Machine-learning estimates, not calculations

compound & method & remark & work of separation [J/m²] \\
\hline
rhombohedral CaCO$_{3}$(10$\bar{1}$1)/hexagonal GaN(11$\bar{2}$0) & ML-r2SCAN+rVV10 & - & 1 \\
tetragonal TiAl$_{3}$(001)/rhombohedral TlBiS$_{2}$(10$\bar{1}$4) & ML-r2SCAN+rVV10 & this method failed a lab check: work of separation & 2.1 \\
cubic La(111)/tetragonal WSi$_{2}$(101) & ML-r2SCAN+rVV10 & - & 3.2 \\
tetragonal V$_{3}$B$_{2}$(201)/cubic Ba$_{2}$MgWO$_{6}$(110) & ML-r2SCAN+rVV10 & this method failed a lab check: work of separation & 1.9 \\
R-3m Sb(01-15) on I4/mmm VNi3(112) & ML-r2SCAN+rVV10 & - & 2.3 \\
cubic Rh$_{2}$P(111)/tetragonal MgSiAs$_{2}$(110) & ML-r2SCAN+rVV10 & this method failed a lab check: work of separation & 1.7 \\
P6/mmm AlB2(10-12) on I4/m Ga2Te5(100) & ML-r2SCAN+rVV10 & this method failed a lab check: work of separation & 0.7 \\
trigonal CaSb$_{2}$O$_{6}$(10$\bar{1}$2)/tetragonal CaGeN$_{2}$(110) & ML-r2SCAN+rVV10 & - & 1.8 \\